CuPd(110) on top of GeO2(0001) (quartz type)
functional: ML-r2SCAN+rVV10 with HSE06 band edges
electron barrier: 0.48 eV

Ni(001) on Na2O(110) (antifluorite structure)
functional: ML-r2SCAN+rVV10 with HSE06 band edges
electron barrier: 0.70 eV

Zn(0001) on top of antifluorite-type Li2O(111)
functional: ML-r2SCAN+rVV10 with HSE06 band edges
electron barrier: 4.47 eV

TiN(001) on top of Ca-terminated orthorhombic perovskite-type CaSnO3(010)
functional: ML-r2SCAN+rVV10 with HSE06 band edges
electron barrier: -0.17 eV